Estimated by a model fitted to DFT

ML-r2SCAN+rVV10 gives indium fluoride (10-14) [R-3c] on top of potassium bromate (11-20) [R3m] a work of separation of 0.85 J m⁻².
ML-r2SCAN+rVV10 gives sodium(100) [Im-3m] on top of Pt2Ge3(100) [Pnma] a work of separation of 1.4 J m⁻².
ML-r2SCAN+rVV10 gives Pm-3m NiAl(110) on Im-3m Fe(110) a work of separation of 4.39 J m⁻².
ML-r2SCAN+rVV10 gives GaO2H(100) [Pnma] on top of lithium antimonide (100) [Fm-3m] a work of separation of 0.78 J m⁻².
ML-r2SCAN+rVV10 predicts that Pnma Ni3B(010) on Pm-3m KMgH3(110) (remark: this method failed a lab check: work of separation) has a work of separation of 2.11 J m⁻².
ML-r2SCAN+rVV10 predicts that Nb3Si(110) [P42/n] on top of MgPd(110) [Pm-3m] has a work of separation of 3.16 J m⁻².
ML-r2SCAN+rVV10 gives iridium oxide (110) [P42/mnm] on top of tantalum phosphide (101) [I41md] a work of separation of 3.05 J m⁻².
ML-r2SCAN+rVV10 predicts that gadolinium aluminate (100) [Pnma] on top of HgCdTe2(100) [P-4m2] [zincblende (110)] has a work of separation of 0.39 J m⁻².